Estimates, from a fitted model

# ML-estimated band-gap energy [electron-volts]; ML-estimated Debye characteristic temperature [kelvins]; ML-estimated volume per atom [Å^3]; ML-estimated static permittivity; ML-estimated energy of formation [eV/atom]
K5Zr3Ti3AlO16 is 3.59 510 13.57 35.8 -3.16
LiHo0.08Gd0.92O2 is 5.91 410 12.92 16.7 -3.16
CsZr0.2W1.8O6 is 3.40 280 15.89 24.9 -2.37
Tl2DyGaSe4 is 1.55 160 27.3 23.7 -1.04
BaLi2SiSe4 is 3.21 230 24.9 9.8 -1.43
As2Te0.9S2.1 is 1.63 190 25.4 28.3 -0.13
Ba2Pt(OH)8 is 2.99 290 10.62 9.5 -1.50
Ba2CePS6 is 2.33 240 26.2 12.8 -1.86